Surrogate-model predictions

When As on O's site next to interstitial O in HfO2 (space group Pca21) is calculated with ML-estimated HSE06, the pairing energy ((As_O-O_i)••• from As_O••• + O_i×, energy cost of separating the pair) is 3.6 eV.
We ran ML-HSE06 on interstitial Be next to interstitial Li in α-quartz GeO2 (space group P3121) and found that its pairing energy ((Be_i-Li_i)• from Be_i× + Li_i•, energy cost of separating the pair) is 1.79 eV.
We ran ML-HSE06 on I on As's site next to Se on As's site in cubic BAs (space group F-43m) and found that its pairing energy (EF at midgap, energy cost of separating the pair) is -0.64 eV.
When the lanthanum-antimony pair (La_Zn–Sb_Zn) in zinc oxide is calculated with ML-HSE06, the pairing energy (neutral pair from neutral constituents, energy cost of separating the pair) is -0.15 eV.
When the chlorine-chlorine pair (Cl_C–Cl_i) in 4H-silicon carbide is calculated with surrogate HSE06, the pairing energy (neutral pair from neutral constituents, energy cost of separating the pair) is 2.6 eV.
When the silver-iodine pair (Ag_Sn–I_O) in rutile tin dioxide is calculated with surrogate HSE06, the pairing energy (neutral pair from neutral constituents, energy cost of separating the pair) is 4.26 eV.
When Sn on B's site next to Sn on B's site in h-BN (space group P63/mmc) is calculated with surrogate HSE06, the pairing energy ((Sn_B-Sn_B)•• from Sn_B• + Sn_B•, energy cost of separating the pair) is -1.19 eV.
We ran estimated HSE06 on La on Al's site next to a vacancy of Al in theta-Al2O3 (space group C2/m) and found that its pairing energy (neutral pair from neutral constituents, energy cost of separating the pair) is 1.45 eV.